RbScVBr6 (P-31c) / ML-r²SCAN+U+rVV10 / hole effective mass 29.5 m₀
La3AgIn2Se8 (Cmc2_1, orthorhombic) / ML-r²SCAN / hole effective mass 1.17 m₀
Fr2KCuF6 (Fm-3m, cubic) / ML-r²SCAN / hole effective mass 18.2 m₀
Rb2Tl2Se3 (C2/m, monoclinic) / ML-r²SCAN+rVV10 / hole effective mass 0.86 m₀